Surrogate-model predictions for possibly hypothetical materials

ML-PBEsol gives La2CrC2 [#136] an intrinsic resistivity at 300 K of 158 μΩ-cm.
ML-PBEsol predicts that NaNiGa2Mg4 [C2] has an intrinsic resistivity at 300 K of 19.9 μΩ-cm.
ML-r2SCAN predicts that LaFe4Zn8 [I4/mmm] has an intrinsic resistivity at 300 K of 49 μΩ-cm.
ML-r2SCAN predicts that NbMoSn2 [Pmm2] has an intrinsic resistivity at 300 K of 37.7 μΩ-cm.
ML-r2SCAN predicts that Tm3Ni3Al [#63] has an intrinsic resistivity at 300 K of 49 μΩ-cm.
ML-r2SCAN predicts that Ca2BN [#12] has an intrinsic resistivity at 300 K of 22.6 μΩ-cm.
ML-r2SCAN gives Hf2PbN [P63/mmc] an intrinsic resistivity at 300 K of 20.3 μΩ-cm.
ML-r2SCAN gives Al7Cu21Pd3Pt [Imm2] an intrinsic resistivity at 300 K of 9.7 μΩ-cm.
ML-r2SCAN gives YRu4P2 [#136] an intrinsic resistivity at 300 K of 60 μΩ-cm.
ML-r2SCAN predicts that SeGeTe [#156] has an intrinsic resistivity at 300 K of 53 μΩ-cm.
ML-r2SCAN predicts that Sr2RuN2 [I4/mmm] has an intrinsic resistivity at 300 K of 64 μΩ-cm.
ML-r2SCAN predicts that Sr2Ir2Si [#15] has an intrinsic resistivity at 300 K of 64 μΩ-cm.
ML-r2SCAN predicts that Pd4SnTe5 [C2/m] has an intrinsic resistivity at 300 K of 57 μΩ-cm.
ML-PBEsol predicts that NaCo3Ag2Ir6 [#229] has an intrinsic resistivity at 300 K of 19.5 μΩ-cm.
ML-r2SCAN predicts that Zn3Sn2Bi [#189] has an intrinsic resistivity at 300 K of 21.2 μΩ-cm.
ML-r2SCAN predicts that HoRu3B2 [#191] has an intrinsic resistivity at 300 K of 37.0 μΩ-cm.
ML-r2SCAN predicts that V5Al2C3 [#166] has an intrinsic resistivity at 300 K of 23.6 μΩ-cm.
ML-r2SCAN gives MgZn4 [#87] an intrinsic resistivity at 300 K of 5.9 μΩ-cm.
ML-r2SCAN gives CoRu5Ir6 [#71] an intrinsic resistivity at 300 K of 22.1 μΩ-cm.
ML-r2SCAN gives manganese gallium nitride [#166] an intrinsic resistivity at 300 K of 69 μΩ-cm.
ML-r2SCAN gives Co7NiSi16 [Fm-3m] an intrinsic resistivity at 300 K of 8.7 μΩ-cm.
ML-r2SCAN gives Os6CdSn [Amm2] an intrinsic resistivity at 300 K of 37.5 μΩ-cm.
ML-r2SCAN gives Hf2Ti2ZnGaPd3 [#64] an intrinsic resistivity at 300 K of 86 μΩ-cm.
ML-r2SCAN gives Sc13TaIn2TePd5 [#12] an intrinsic resistivity at 300 K of 165 μΩ-cm.
ML-r2SCAN predicts that Ca2Pt4Ge3P [#115] has an intrinsic resistivity at 300 K of 43.5 μΩ-cm.
ML-PBEsol predicts that Mn2Ga2Si [#164] has an intrinsic resistivity at 300 K of 34.5 μΩ-cm.
ML-r2SCAN gives Ti2TaMoC4 [#119] an intrinsic resistivity at 300 K of 32.2 μΩ-cm.
ML-r2SCAN gives Rb7V4Sb21Pd5Pt39 [#42] an intrinsic resistivity at 300 K of 97 μΩ-cm.
ML-r2SCAN predicts that NaHo6Sb3Rh3 [P-3m1] has an intrinsic resistivity at 300 K of 60 μΩ-cm.
ML-r2SCAN predicts that ZrNiRhAl [P6/mmm] has an intrinsic resistivity at 300 K of 29.5 μΩ-cm.
ML-r2SCAN gives CaAl2 [Imma] an intrinsic resistivity at 300 K of 19.2 μΩ-cm.
ML-PBEsol+SOC predicts that Zr6NiFe2 [#189] has an intrinsic resistivity at 300 K of 116 μΩ-cm.